Surrogate-model predictions

4H-SiC, In_Si substitutional defect paired with Ge substituting for C at nearest-neighbour distance
functional: estimated HSE06
remark: shallow levels aren't counted
ε(0/-1) above the valence band maximum: 1.17 eV

ZrO2, Pt atom at an interstitial site [+2], tetragonal
functional: ML-predicted HSE06
migration energy: 2.48 eV

C [Fd-3m], S substituting for C with an interstitial F atom as its nearest neighbour
functional: ML-estimated HSE06
association energy for S_C(+1) + F_i(-1) → S_C–F_i(0): 1.83 eV

Ge-I, pair made of an interstitial N atom and vanadium at a substitutional site
functional: estimated HSE06
binding energy (positive if they attract) (vanadium_Ge(-1) + N_i(+1) → vanadium_Ge–N_i(0)): 1.39 eV

beta-Si3N4 [P63/m], Mg_Si-Sn_Si pair
functional: ML-HSE06
defect-pair binding energy for Mg_Si(0) + Sn_Si(0) → Mg_Si–Sn_Si(0): 0.33 eV

bixbyite In2O3 [Ia-3], Sc substituting for In next to a Si atom occupying an In site
functional: estimated HSE06
binding energy for E_F pinned at the host's own trapped hole's level: 0.34 eV

θ-Al2O3 [C2/m], Ti on Al's site next to interstitial H
functional: ML-predicted HSE06
binding energy of the -2 complex: -0.08 eV

bulk 2H-WS2, nearest-neighbour configuration of the O_S substitutional defect and Cd on the W sublattice
functional: ML-predicted HSE06
neutral-state association energy: 0.6 eV

rutile SnO2, nearest-neighbour configuration of a single N atom replacing O and an interstitial Cl atom
functional: surrogate HSE06
energy lowering upon pairing, N_O(-1) + Cl_i(+1) → N_O–Cl_i(0): 1.24 eV

HfSiO4 [I41/amd], Fe interstitial carrying total charge +2, zircon-type
functional: ML-r2SCAN
rate-limiting migration barrier: 0.67 eV

diamond cubic Si [Fd-3m], Al_Si substitutional defect adjacent to an empty Si lattice site
functional: ML-estimated HSE06
remark: shallow levels aren't counted
transition level above valence band (-1/-2): 1.08 eV

wurtzite AlN, substitutional Zr on the Al sublattice beside In in place of one Al atom
functional: surrogate HSE06
complex binding energy with E_F at the valence band's top: -0.03 eV

wurtzite GaN, Al_Ga substitution paired with zirconium at a gallium site
functional: ML-predicted HSE06
charge-neutral pair binding energy: 0.01 eV

anatase (TiO2), vacant O site adjacent to O substituting for Ti
functional: ML-predicted HSE06
binding energy associated with O_Ti(0) + v_O(+2) → O_Ti–v_O(+2): 0.82 eV

zincite (ZnO), Hf_Zn-Na_i pair
functional: ML-predicted HSE06
binding energy with pair and constituents neutral: -0.96 eV

zinc-blende ZnSe, Be on Zn's site next to C on Se's site
functional: estimated HSE06
fixed-charge binding energy for Be_Zn(0) + C_Se(-2) → Be_Zn–C_Se(-2): -0.07 eV